Rough figures, taken from calculations and perturbed at random.

For TiN(100) deposited on ZnAl2Se4(100) (remark: this method failed a lab check: work of separation), the approximate r2SCAN+rVV10 interface separation energy is 0.6 J/m2.
Next is rock-salt NbN(100) deposited on zinc-blende BN(100) (remark: this method failed a lab check: work of separation), where approximate r2SCAN+rVV10 puts the interface separation energy at 2.93 J/m2.
Entry for LaZn5(0001) deposited on Ta(110): approximate r2SCAN+rVV10 interface separation energy = 4.11 J/m2.
The interface separation energy for I4/mcm W5Si3(110) on P-6m2 WN(0001), according to approximate r2SCAN+rVV10, is about 6.6 J/m2.
Based on approximate r2SCAN+rVV10, the interface separation energy for hexagonal YSi2(10-11) deposited on Ti2GaC(0001) is estimated at 3.93 J/m2.
Entry for TaB(010) deposited on As2Te3(100) (remark: this method failed a lab check: work of separation): approximate r2SCAN+rVV10 interface separation energy = about 3.0 J/m2.
Approximate r2SCAN+rVV10 interface separation energy for ScAl3(111) deposited on Ta2O5(100) (remark: this method failed a lab check: work of separation): 1.27 J/m2.
According to approximate r2SCAN+rVV10, the interface separation energy for HfN(100) deposited on BAs(100) (remark: this method failed a lab check: work of separation) equals about 2.07 J/m2.
Here the work of interfacial separation per unit area for Ni(001) on YF3(111) (β-YF3 structure) (remark: this method failed a lab check: a work of adhesion's change between two substrates) is given by approximate r2SCAN+rVV10 as 0.96 J/m2.
Our approximate r2SCAN+rVV10 estimate of the interface separation energy for Pm-3m ScPt(110) on P212121 Ag2SiO3(010) (remark: this method failed a lab check: work of separation) is 2.40 J/m2.
Property: interface separation energy; system: Ti(0001) deposited on Ga2Se3(010) (remark: this method failed a lab check: work of separation); approximate r2SCAN+rVV10 value: about 2.5 J/m2.
If you need the interface separation energy for HfN(100) deposited on CaCl2(100) (remark: this method failed a lab check: work of separation), approximate r2SCAN+rVV10 gives about 0.77 J/m2.
[approximate r2SCAN+rVV10] The interface separation energy for NiS(11-20) deposited on rhombohedral MoS2(0001) (remark: this method failed a lab check: work of separation) is 0.55 J/m2.
The approximate r2SCAN+rVV10 result for the interface separation energy of FePt(100) deposited on Nb3Te(110) is about 4.97 J/m2.
For Fe(110) on Nb2O5(100) (B-type pentoxide structure) (remark: this method failed a lab check: a work of adhesion's change between two substrates), the work of interfacial separation per unit area at the approximate r2SCAN+rVV10 level of theory is 1.52 J/m2.
Our approximate r2SCAN+rVV10 estimate of the interface separation energy for Fm-3m CaO(100) on Ia-3d Gd3Ga5O12(110) is 1.72 J/m2.
